Calculated results with some random noise added

When diffusing Ge interstitials in the +4 charge state in Hf0.5Zr0.5O2 in hafnia's polar orthorhombic form, with Hf and Zr in alternate (001) planes is calculated with approximate HSE06, the migration enthalpy (along [1 0 0]) is 1.9 eV.
We ran approximate r2SCAN on interstitial Pt atoms with charge 0 in orthorhombic YF3 and found that its migration barrier (along [0 1 0]) is 0.9 eV.
We ran approximate HSE06 on Te substituting for Si paired with a single Se atom replacing Si at nearest-neighbour distance in diamond cubic Si and found that its complex binding energy for total charge +1 is 1.35 eV.
When a vacancy of Si next to interstitial O in SiGe, ordered as zinc blende (the real alloy is random) is calculated with approximate HSE06 (remark: v_Si–O_i(0) can rearrange into a lower defect), the binding energy with pair and constituents neutral is 1.04 eV.
We ran approximate HSE06 on a Mg atom occupying a Hf site paired with a missing O atom in monoclinic HfO2 (P21/c) and found that its binding energy (positive if they attract) (Mg_Hf(-2) + v_O(+2) → Mg_Hf–v_O(0)) is 2.3 eV.
We ran approximate HSE06 on Mg replacing an Al atom beside a Ge atom occupying an Al site in α-Al2O3 (remark: some electrons of Ge_Al–Mg_Al(-3) may be the host's own; some electrons of Ge_Al–Mg_Al(-4) may be the host's own) and found that its energy of the -3/-4 transition above the valence band top is 8.17 eV.
We ran approximate HSE06 on the Cl_S-V_W pair in bulk 2H-WS2 (remark: Cl_S–v_W(-3) may not be converged; at or just beyond a band edge in HSE06) and found that its transition level below conduction band (-2/-3) is -0.38 eV.
When one Ga atom in place of a host Si atom as a nearest neighbour of P on the C sublattice in 4H-SiC (P63mc) is calculated with approximate HSE06, the binding energy of the neutral pair is 3.5 eV.
We ran approximate HSE06 on one N atom in place of a host O atom adjacent to Si occupying one La site in hexagonal La2O3 (remark: the host may rearrange around N_O(+1)) and found that its binding energy (positive if they attract) (N_O(+1) + Si_La(+1) → N_O–Si_La(+2)) is 0.62 eV.
When interstitial H atoms carrying total charge -1 in ZrO2 (tetragonal) is calculated with approximate r2SCAN, the migration energy (in all three dimensions) is 1.03 eV.
We ran approximate HSE06 on a complex of a Hf_In substitution and nitrogen replacing an oxygen atom in bixbyite In2O3 (remark: Hf_In–N_O(+5) has rearranged away from the named sites; Hf_In–N_O(+5) may not be converged) and found that its energy released by the reaction Hf_In(+1) + N_O(+4) → Hf_In–N_O(+5) is -1.3 eV.
When Li occupying one Ga site directly beside substitutional Zn on the Ga site in beta-Ga2O3 (C2/m) is calculated with approximate HSE06 (remark: the host may rearrange around Li_Ga–Zn_Ga(+1)), the transition level above valence band (+1/0) is 1.03 eV.
When Be migration by the vacancy mechanism in GaN (P63mc) (wurtzite, on Ga's site, paired with a vacancy of Ga, charge -4) is calculated with approximate HSE06 (remark: The guest and the vacancy have formal charges of one sign, so they may repel, and be kept together only by the definition), the migration energy (within the (0 0 1) plane) is 2.44 eV.
We ran approximate HSE06 on the B_Ge-V_Ge pair in germanium and found that its binding energy with the Fermi level at mid-gap is -0.55 eV.
When a single C atom replacing S with one O atom in place of a host S atom as its nearest neighbour in bulk 2H-MoS2 is calculated with approximate HSE06 (remark: C_S–O_S(-1) has its parts in two layers; at or just beyond a band edge in HSE06), the energy of the -1/-2 transition above the valence band top is 1.4 eV.
When the nearest-neighbour configuration of a vacancy left by a missing Ga atom and Te substituting for Sb in zinc-blende GaSb is calculated with approximate HSE06, the binding energy associated with Te_Sb(+1) + v_Ga(-3) → Te_Sb–v_Ga(-2) is 1.38 eV.
We ran approximate HSE06 on P on Te's site next to P on Te's site in ZnTe (F-43m) and found that its +1/0 charge-state transition energy above the VBM is 0.44 eV.
We ran approximate r2SCAN on interstitial B in TiSi2 (Fddd) (C54) and found that its kinetic barrier to long-range diffusion (along [1 1 0]) is 1.86 eV.
When Sc substituting for Al next to Zr replacing an Al atom in wurtzite AlN is calculated with approximate HSE06, the position of the +1/0 level above the VBM is 3.52 eV.
When a complex of beryllium substituting for gallium and silicon at an arsenic site in zinc-blende GaAs is calculated with approximate HSE06, the neutral binding energy is 0.35 eV.
We ran approximate HSE06 on mobile interstitial Li in charge state +1 in GaP (F-43m) (zinc-blende) and found that its activation energy for migration (in all three dimensions) is 0.62 eV.
We ran approximate HSE06 on a complex of a vacant O site and the H_i defect at nearest-neighbour separation in quartz-type GeO2 and found that its pair binding energy (v_O(0) + H_i(+1) → v_O–H_i(+1)) is 0.47 eV.
We ran approximate HSE06 on a complex of substitutional Si on the As sublattice and an As vacancy in zinc-blende BAs (remark: Si_As–v_As(0) can rearrange into a lower defect; Si_As–v_As(-1) can rearrange into a lower defect) and found that its thermodynamic 0/-1 level above the valence band is 0.68 eV.
We ran approximate HSE06 on a complex of a single C atom replacing N and the Mg_Si substitutional defect at nearest-neighbour separation in β-Si3N4 (P63/m) (remark: C_N–Mg_Si can rearrange into a lower defect) and found that its ε(+2/+1) above the valence band maximum is 0.4 eV.
We ran approximate HSE06 on the nearest-neighbour configuration of a single Se vacancy and Cl at a site normally held by Se in 2H-WSe2 and found that its equilibrium binding energy at the valence band's top is 0.2 eV.
When a single F atom replacing O in the first coordination shell of Hf occupying one Y site in cubic Y2O3 is calculated with approximate HSE06, the ε(-1/-2) above the valence band maximum is 5.89 eV.
We ran approximate HSE06 on Al on Si's site next to B on Si's site in sinoite (Si2N2O) and found that its binding energy of the pair in charge state -1 is 0.1 eV.
When Al on Sn's site next to N on O's site in tetragonal rutile SnO2 is calculated with approximate HSE06 (remark: Al_Sn–N_O(+3) has rearranged away from the named sites), the thermodynamic +3/-1 level above the valence band is 2.02 eV.